## Fm-3m LaH2(111) on F-43m BAs(110)
ML-r2SCAN+rVV10 with HSE06 band edges results
remark: this method failed a lab check
p-SBH: 0.46 eV

## Cd3BaTe4 in P-43m, Te on Cd's site
ML-DFT-HSE06 results
remark: further charges may be stable
(+1/0) donor level below the conduction band: 1.29 eV

## Nb4 Ta3 Zr1 in P4/mmm
ML-DFT-r2SCAN results
elastic modulus c11: 226 GPa

## Cu1 Sc2 Si1 in P4/mmm
ML-DFT-r2SCAN results
mean imaginary dielectric constant ε₂ due to interband transitions at wavelengths of 800 to 2500 nm: 23.8

## O2 Pd1 Sn1 in R3m
ML-r2SCAN+rVV10 results
dielectric loss factor ε″ at 633 nm wavelength: 4.6

## O8 Ti7 in C2/m
ML-r2SCAN+U results
estimated minimum direct band gap: 0.59 eV

## La1 Mn6 Sn6 in P6/mmm
ML-DFT-r2SCAN results
Debye-averaged speed of sound: 2.67 km/s

## Rh4Al3P in Pm
ML-DFT-r2SCAN results
T_Debye: 444 K